Q: What does ML-r2SCAN give for SrCaCu2Se4 in Cm, No. 8?
A: The ħω_p is 2.34 eV.

Task: estimate the ML-r2SCAN result for Mg2Ge3La in Cmmm, No. 65.
Answer: ħω_p 5.30 eV

Q: What does ML-r2SCAN give for Y3Rh2Ge in Pnma, No. 62?
A: The ħω_p is 2.05 eV.

Q: What does ML-r2SCAN give for Sr2Si3Bi10Au16 in R3, No. 146?
A: The ħω_p is 2.75 eV.

Task: estimate the ML-r2SCAN result for Sr4In3Ga2Cu3Pd in P-3m1, No. 164.
Answer: ħω_p 3.87 eV

Q: What does ML-r2SCAN give for La3Rh3Ga2 in Cmcm, No. 63?
A: The intraband plasma energy at the r2SCAN level is 2.59 eV.

Q: What does ML-r2SCAN give for Sc5Zr4Ag in P-3, No. 147?
A: The ħω_p is 2.11 eV.

Q: What does ML-r2SCAN give for La3Rh4P4 in Pmm2, No. 25?
A: The ħω_p is 2.33 eV.

Q: What does ML-r2SCAN give for Cr5Si2Al in Pbam?
A: The ħω_p is 1.81 eV.

Task: estimate the ML-r2SCAN result for MgZrZn10 in Pmmm, No. 47.
Answer: ħω_p 4.53 eV

Q: What does ML-r2SCAN give for Pr3SnN in Cmcm?
A: The ħω_p is 2.79 eV.

Task: estimate the ML-r2SCAN result for U2FeAl20 in I-42m, No. 121.
Answer: ħω_p 2.43 eV

Task: estimate the ML-r2SCAN result for Sc16Ge11Bi in P-4, No. 81.
Answer: ħω_p 1.33 eV

Task: estimate the ML-r2SCAN result for MnPd4Ag in Pmmm.
Answer: ħω_p 4.58 eV

Task: estimate the ML-r2SCAN, from the Fermi surface result for Na2LaSe in P4/nmm, No. 129.
Answer: mean free-carrier plasma frequency ωpl 3.13 eV

Task: estimate the ML-r2SCAN result for YRu2Be2 in Fddd.
Answer: ħω_p 3.10 eV

Task: estimate the ML-r2SCAN result for Sr2FeGaAl2 in P4mm.
Answer: ħω_p 2.30 eV

Q: What does ML-r2SCAN give for Mg3Ru2PtSn3 in P-62m, No. 189?
A: The ħω_p is 3.60 eV.

Task: estimate the ML-r2SCAN+rVV10 result for Mn3V2ZnSe8 in Cm, No. 8.
Answer: ħω_p 1.00 eV

Task: estimate the ML-r2SCAN result for Ti12Ga3Cu4Rh3 in I4/mmm, No. 139.
Answer: ħω_p 2.12 eV

Task: estimate the ML-r2SCAN result for Mg3Ag8 in C2/m.
Answer: ħω_p 7.93 eV

Q: What does ML-r2SCAN+U give for Sr2NiO3Cl in Amm2?
A: The ħω_p is 0.90 eV.

Task: estimate the ML-r2SCAN result for VCoGe in Pnma, No. 62.
Answer: ħω_p 0.83 eV

Task: estimate the ML-r2SCAN result for La2Zn3Sn in Cm, No. 8.
Answer: ħω_p 2.18 eV

Task: estimate the ML-r2SCAN result for YZn4In in F-43m.
Answer: ħω_p 5.02 eV

Q: What does ML-r2SCAN give for Mg7Sc14Al7Zn5Au3 in P4/mmm, No. 123?
A: The intraband plasma energy at the r2SCAN level is 2.34 eV.

Task: estimate the ML-r2SCAN+rVV10 result for CaLa2InN in P4/mmm, No. 123.
Answer: ħω_p 1.60 eV

Task: estimate the ML-r2SCAN result for Zr4VNi4As4 in I4/m.
Answer: ħω_p 1.97 eV

Task: estimate the ML-r2SCAN+rVV10 result for Ru2TeSe3 in Pm, No. 6.
Answer: ħω_p 1.09 eV

Q: What does ML-r2SCAN give for CaGa6Ag4Pd2 in Pmm2, No. 25?
A: The ħω_p is 5.08 eV.

Task: estimate the ML-r2SCAN result for Mg3Rh3Ir in Cmmm, No. 65.
Answer: ħω_p 5.22 eV

Task: estimate the ML-r2SCAN result for Hf5Nb2C5 in C2/m.
Answer: ħω_p 3.13 eV